ML estimates for real and hypothetical materials (not simulated directly)

| Crystal | Symmetry | Method | Energy separation of the spin-split valence bands [meV] |
|---|---|---|---|
| C<sub>6</sub>H<sub>5</sub>I<sub>3</sub>Se | Cc | ML-r2SCAN+SOC | 25.37 |